Neural-network predictions for known or invented materials

Calculations on the (112̄) surface plane of monoclinic BaSr₃Ta₂Fe₂O₁₂ in P2₁ (from the bulk band edges) with ML-r2SCAN+U yield an ionization energy of 6.30 eV.